Estimates, from a fitted model

# ML-estimated C11 [GPa]; ML-estimated formation enthalpy [eV/atom]
Mn3 Mo4, 288, 0.01
TiFe2Ir3, 369, -0.45
Fe0.83Mn0.17, 205, 0.01
Mn0.05Ti0.95B1.97, 633, -1.06
Al23 Cu54 Mn23 (Pm-3m, no. 221), 132, -0.15
In0.2Ar0.8, 10.4, -0.23
F2, 6.3, -0.22
C1 Cu2 Ho1 Ni2, 232, -0.26
CuBiO2, 121, -1.00
As4 Ga3 Hf1, 111, -0.52
In1 Se3 (P63/mmc, no. 194), 43.5, -0.40
C1 F1 Y1, 216, -2.23
Ir0.06Mg0.94Ni2, 188, -0.20
Ca1 Rh3, 221, -0.27
B3 Ga4 P7, 196, -0.42
Te5 Tl4 Zn3, 43.2, -0.40
NaGd3F10, 136, -4.18
Cl2 Er2 Nb2 O10 Te1, 168, -2.72
B1 Mo1 Nb1, 490, -0.56
Li1.176Co1.764Ge (P63/mmc, no. 194), 208, -0.28
Cr1 Ir1 Ni1, 356, -0.09
AlCu2Fe, 152, -0.13
Br2 Cu2 O4 Sr3, 147, -2.18
Br2 Cr6 Cs9 I29, 19.2, -1.07